Machine-learning estimates, not calculations

Compound, Theory, Separation work [J/m²]
AlP(111)A on a trigonal Pr2O3(0001) substrate, ML-r²SCAN+rVV10, 1.87
NbSe3(001) on a PdTe(10-11) substrate, ML-r²SCAN+rVV10, 0.62